Surrogate-model predictions for materials that may not exist (not first-principles results).

Calculations on a-Se₆₄Sb₃₂Ge₄ with ML-r²SCAN (remark: a learned potential made the glass) yield a DC dielectric constant of 23.5. Calculations on amorphous P₂O₅/Li₂O-doped SiO₂ (14.8 mol% P₂O₅ and 8.6 mol% Li₂O) with ML-r²SCAN (remark: a learned potential made the glass) yield a DC dielectric constant of 4.45. With ML-r²SCAN, we obtain for amorphous Al62Ni30Nb8 oxynitride with 23% N (remark: a learned potential made the glass) a DC dielectric constant of 11.6. With ML-r²SCAN, we obtain for a-In₀.₄₇Ga₀.₄₄Sn₀.₀₉O₁.₅₄₅ (remark: a learned potential made the glass) a DC dielectric constant of 14.2. Calculations on a-In₂O₃-Sc₂O₃-SnO₂ (24.6 mol% SnO₂ and 20.2 mol% Sc₂O₃, balance In₂O₃) with ML-r²SCAN (remark: a learned potential made the glass) yield a DC dielectric constant of 16.7. With ML-r²SCAN, we obtain for amorphous ZrO₂/Al₂O₃-doped HfO₂ (9.4 mol% ZrO₂ and 4.2 mol% Al₂O₃) (remark: a learned potential made the glass) a DC dielectric constant of 19.0. With ML-r²SCAN, we obtain for a-SiO₂-MgO-Ta₂O₅ (24.1 mol% MgO and 4.7 mol% Ta₂O₅, balance SiO₂) (remark: a learned potential made the glass) a DC dielectric constant of 5.91. With ML-r²SCAN, we obtain for amorphous Ta₂O₅-doped ZnO (7.5 mol% Ta₂O₅) (remark: a learned potential made the glass) a DC dielectric constant of 14.8. With ML-r²SCAN, we obtain for a-SnO₂-TeO₂ (26 mol% TeO₂, balance SnO₂) (remark: a learned potential made the glass) a DC dielectric constant of 15.4. With ML-r²SCAN, we obtain for amorphous HfO₂-doped SrO (22 mol% HfO₂) (remark: a learned potential made the glass) a DC dielectric constant of 14.3. Calculations on a-ZrO₂-Y₂O₃-SiO₂ (20.5 mol% SiO₂ and 13.6 mol% Y₂O₃, balance ZrO₂) with ML-r²SCAN (remark: a learned potential made the glass) yield a DC dielectric constant of 18.4. Calculations on amorphous Ti66Ta34 oxide with ML-r²SCAN (remark: a learned potential made the glass) yield a DC dielectric constant of 26.1.